Estimates, from a fitted model

Columns: ML-estimated highest Γ-point phonon frequency [cm⁻¹]; ML-estimated volume per atom [Å³]
Br3CuRb: 210, 29.4
cesium tungstate [Fd-3m]: 910, 23.1
Ti0.68Ru1.32O3: 710, 10.71
AgAs2Se6V: 340, 23.5
In10Se13: 200, 25.4
AgKSi2 [P4/mmm]: 580, 28.4
SrY2S4: 330, 24.1
CaTi4Cu3S12: 390, 18.19
BiNa3Nb2O8: 810, 13.57
NaAgN2: 1400, 15.35
CrSe3: 300, 21.0
Gd3O12Sm5: 600, 15.26
Co2O8S3: 1100, 13.09
RbMgC2: 1700, 22.4
O9SrV3Yb: 980, 13.89
Er2O5SrZn: 680, 13.03
Pr0.01Yb0.99VO4: 910, 12.95
Ge2Pd3S8 [P-3m1]: 480, 22.0
CdO4Y2: 590, 14.94
ordered Ba2.5Sr1.5H2S3O14: 1900, 13.77
Sr4YB3O10: 1300, 13.62
Ni2GaSbS6: 410, 19.72
GdO4Sb: 750, 13.14
CeGdS3: 310, 23.2